Surrogate-model predictions

We ran estimated HSE06 on the 1NN complex of one Se atom in place of a host C atom with one N atom in place of a host C atom in 4H-SiC [P63mc] and found that its fixed-charge binding energy for N_C(+1) + Se_C(0) → N_C–Se_C(+1) is 0.29 eV. We ran surrogate HSE06 on the B_C-Cd_C complex in C [Fd-3m] (remark: shallow levels aren't counted) and found that its charge transition level (-1/-2) below the conduction band minimum is 1.33 eV. We ran ML-estimated r2SCAN on the Zn interstitial in charge state 0 in zircon, ZrSiO4 and found that its activation energy for migration is 0.33 eV. When barium substituting for zirconium next to a H_i interstitial in monoclinic ZrO2 is calculated with surrogate HSE06 (remark: shallow levels aren't counted), the CBM-referenced depth of ε(-1/-3) is 0.92 eV.